crystal, theory, remark, static dielectric constant
amorphous Zr0.84Si0.16O2, ML-r²SCAN, a learned potential made the glass, 19.9
amorphous Si0.64Zr0.21Ta0.08B0.07O2.005, ML-r²SCAN, a learned potential made the glass, 6.46